Neural-network predictions for known or invented materials

[ML-r2SCAN] YRh on BAs(001): interface energy E_int = -0.2 J/m^2
[ML-r2SCAN] amorphous In80Sn14Mg6 oxide (remark: a learned potential made the glass): zero-frequency dielectric constant = 16
[ML-r2SCAN] Y5H6O8F5 [P3c1], (0001) facet, from the bulk band edges: E_vac − E_VBM = 5.8 eV
[ML-HSE06] MnAu3Se2 [R-3m]: predicted bandgap = 0.5 eV
[ML-r²SCAN+rVV10] bilayer NbCoTe3 (remark: this method failed a lab check): W_sep = 0.34 J/m^2
[ML-r2SCAN] MgSc2Se4 [P2_1/c], T/K = 300: isotopically pure κph = 2.3 W m-1 K-1
[ML-r²SCAN+U] Ba2Mo3O8 [P6_3mc]: E_form = -2.4 eV per atom
[ML-HSE06 with spin–orbit coupling] In0.0625Al0.9375As0.6875Sb0.3125/In0.6875Al0.3125As0.6875P0.3125 on In0.8125Al0.1875P(001) (remark: this method failed a lab check): valence band offset (In0.0625Al0.9375As0.6875Sb0.3125 relative to In0.6875Al0.3125As0.6875P0.3125) = 0.2 eV
[ML-r2SCAN] Ba6Sc9Ag5Pd4Pt6 [Cmmm]: free-carrier plasma frequency = 2.3 eV
[ML-HSE06 with spin–orbit coupling] junction between In0.75Ga0.25As0.75P0.25 and In0.5Al0.25Ga0.25P on a (001) InP substrate (remark: this method failed a lab check): conduction band offset (In0.5Al0.25Ga0.25P relative to In0.75Ga0.25As0.75P0.25) = 0.7 eV
[ML-RPBE] ZnSe [R3m], (01-15) surface: RPBE adsorption energy of O = 2.0 eV
[ML-r²SCAN+rVV10] Al0.34Ti0.3Hf0.24Si0.12Ox glass (remark: a learned potential made the glass): dens. = 5.0 g/cm^3
[ML-BEEF-vdW, on RPBE's structures] CaNi2Ge [Pmmn], (0 1 1) facet: ΔE_ads of O* (DFT, BEEF-vdW) = -1.3 eV
[ML-r²SCAN+rVV10 with HSE06 band edges] Ru(10-10)/monolayer PtSe2 junction (remark: this method failed a lab check): n-type SBH = 1.3 eV
[ML-r²SCAN with hybrid band edges] amorphous Mg0.9Sm0.1O1.05 deposited on AlGaAs2 (remark: a learned potential made the glass; this method failed a lab check; 4f levels left out): electron barrier height = 0.9 eV
[ML-r²SCAN+rVV10] Sb0.62S0.17Te0.14Se0.07 glass (remark: a learned potential made the glass): dens. = 5.5 g/cm^3
[ML-r2SCAN] NiSi64 [P-43m]: effective mass of holes = 0.4 m0
[ML-r2SCAN] Ta22CrFeN24 [C2/m]: free-carrier plasma frequency = 3.0 eV
[ML-r2SCAN] NaSr2Zr9N12 [Pm-3m]: shear elastic modulus = 152 GPa
[ML-r2SCAN] LaY2Sc12N15 [P-43m]: shear elastic modulus = 121 GPa
[ML-r²SCAN+rVV10] V bilayer (remark: this method failed a lab check): W_sep = 0.40 J/m^2
[ML-r²SCAN+rVV10 with HSE06 band edges] Y(0001)/monolayer arsenene junction (remark: this method failed a lab check): n-type SBH = 1.1 eV
[ML-r2SCAN] Ca2Gd2O5 [Pbam], (1 1 0) facet, from the bulk band edges: E_vac − E_VBM = 4.3 eV
[ML-r2SCAN] CuAuAl2Se4 [I-42m]: electron effective mass m* = 0.12 m0